ML estimates for possibly hypothetical materials (not first-principles results).

ML-r2SCAN run on La10Zn2Ni3O20 (lanthanum zinc nickel oxide) (Pnma) finished: electronic contribution to the dielectric constant = 4.78
ML-r2SCAN run on La3Ni4Cu4 (I4/mmm), Ni and Cu on each other's sites, charge: 0 finished: site-exchange energy for two neighboring atoms = 0.05 eV
ML-r2SCAN run on Sm3RuO7 (samarium ruthenium oxide) (Amm2), temperature: 300 finished: average lattice thermal conductivity κL at 300 K without isotope scattering (Boltzmann transport equation, r2SCAN) = 2.02 W/(m K)
ML-r2SCAN run on 58.2TeO2·22Al2O3·19.9B2O3 glass (remark: a learned potential made the glass) finished: static dielectric constant = 10.1
ML-r2SCAN run on amorphous SiO2/HfO2 stack with an oxide layer whose cations are 50% bismuth and 50% strontium (remark: a learned potential made the glass; this method failed a lab check; the HfO2 is largely crystalline) finished: threshold-voltage change (ΔVTH) = -1.039 V
ML-r2SCAN+rVV10 run on amorphous Ge24Bi76 (remark: a learned potential made the glass) finished: formation energy per atom = 0.10 eV/atom
ML-r2SCAN+rVV10 run on NbS2Cl2 (P321), (10-10) surface finished: valence band maximum below the vacuum level = 5.75 eV
ML-HSE06 on a learned potential's paths run on CsKLi4Sb2 (cesium potassium lithium antimonide) (Pmm2), Li_i migration, ion charge: 3, path: the easiest finished: migration barrier Em = 0.29 eV
ML-RPBE run on Co2Sn5 (C2/c), (201) surface finished: RPBE-calculated adsorption energy E_ads for CO = -1.42 eV
ML-r2SCAN run on HfFeSn (Cmcm), (130) surface finished: work function φ = 4.23 eV
ML-r2SCAN run on ScGe on GaN(0001) finished: areal energy density of the interface = 0.08 J m⁻²
ML-RPBE run on Sc5SnMo2O7 (Ibam), (001) surface finished: Ead of H using RPBE = -0.29 eV